crystal; method; E_c − E_F at the interface [eV]
SiC(110) (zinc blende type)–CuPd(110) interface; ML-r2SCAN+rVV10 with HSE06 band edges; 0.79
SiO2(001) (α-cristobalite type)–Na(110) interface; ML-r2SCAN+rVV10 with HSE06 band edges; 2.27
Rh(111) on YAlO3(001) (orthorhombic perovskite structure); ML-r2SCAN+rVV10 with HSE06 band edges; 3.87
bismite-type Bi2O3(−101)–Ba(110) interface; ML-r2SCAN+rVV10 with HSE06 band edges; 0.68
B-type pentoxide-type Nb2O5(100)–CoAl(110) interface; ML-r2SCAN+rVV10 with HSE06 band edges; 0.49
M′-fergusonite-type YTaO4(−111)–Tl(0001) interface; ML-r2SCAN+rVV10 with HSE06 band edges; 1.28
Pt3Sn(111) on BiOCl(001) (matlockite structure); ML-r2SCAN+rVV10 with HSE06 band edges; 0.36
Sr-terminated orthorhombic perovskite-type SrHfO3(101)–Sb(0001) interface; ML-r2SCAN+rVV10 with HSE06 band edges; 3.75
In2O3(0001) (corundum type)–Bi(0001) interface; ML-r2SCAN+rVV10 with HSE06 band edges; -0.01
Li(110) on KTaO3(110) (cubic perovskite structure); ML-r2SCAN+rVV10 with HSE06 band edges; -0.58
lithiophosphate-type Li3PO4(110)–Pd(111) interface; ML-r2SCAN+rVV10 with HSE06 band edges; 5.18
zircon-type ZrSiO4(100)–TiAl(101) interface; ML-r2SCAN+rVV10 with HSE06 band edges; 1.66
In2O3(01−12) (corundum type)–TiN(001) interface; ML-r2SCAN+rVV10 with HSE06 band edges; -0.65
Rh(001) on LaScO3(010) (orthorhombic perovskite structure); ML-r2SCAN+rVV10 with HSE06 band edges; 3.37
pseudobrookite-type Ta3N5(110)–Bi(0001) interface; ML-r2SCAN+rVV10 with HSE06 band edges; 0.46
Hf(0001) on Y2O3(110) (bixbyite structure); ML-r2SCAN+rVV10 with HSE06 band edges; 1.30
Rh(111) on CaMoO4(001) (scheelite structure); ML-r2SCAN+rVV10 with HSE06 band edges; 0.95
Ga2O3(11−20) (corundum type)–Cr(110) interface; ML-r2SCAN+rVV10 with HSE06 band edges; 0.27
M′-fergusonite-type YTaO4(−111)–Ag(001) interface; ML-r2SCAN+rVV10 with HSE06 band edges; 1.55
scheelite-type CaMoO4(001)–Ti(0001) interface; ML-r2SCAN+rVV10 with HSE06 band edges; 0.58
A-type sesquioxide-type La2O3(0001)–In(101) interface; ML-r2SCAN+rVV10 with HSE06 band edges; 1.86
orthorhombic perovskite-type NaTaO3(001)–Sr(001) interface; ML-r2SCAN+rVV10 with HSE06 band edges; -0.18
olivine-type BeAl2O4(100)–V(110) interface; ML-r2SCAN+rVV10 with HSE06 band edges; 4.19
cubic perovskite-type KMgF3(110)–Cu(001) interface; ML-r2SCAN+rVV10 with HSE06 band edges; 3.31